Surrogate-model predictions

Q: What does ML-predicted DFT-r2SCAN give for F$_{\mathrm{i}}$ diffusion in bcc Ta?
A: The migration barrier is 0.62 eV.

Task: estimate the ML-estimated DFT-HSE06 result for a pair made of a potassium interstitial defect and a magnesium-for-indium substitution in bixbyite In$_2$O$_3$.
Answer: association energy (neutral pair from neutral constituents, isolated defects minus complex) 2.53 eV

Task: estimate the ML-estimated DFT-HSE06 result for a pair made of a titanium-for-tin substitution and a nitrogen-for-oxygen substitution in alpha-SnO.
Answer: association energy ((N$_{\mathrm{O}}$–Ti$_{\mathrm{Sn}}$)$^{-1}$ from N$_{\mathrm{O}}^{-1}$ + Ti$_{\mathrm{Sn}}^{0}$, isolated defects minus complex) -0.02 eV

Task: estimate the ML-estimated DFT-HSE06 result for a pair made of a sodium-for-silicon substitution and a germanium-for-silicon substitution in quartz (SiO$_2$) in P3$_2$21.
Answer: association energy ((Ge$_{\mathrm{Si}}$–Na$_{\mathrm{Si}}$)$^{-2}$ from Ge$_{\mathrm{Si}}^{0}$ + Na$_{\mathrm{Si}}^{-2}$, isolated defects minus complex) 0.23 eV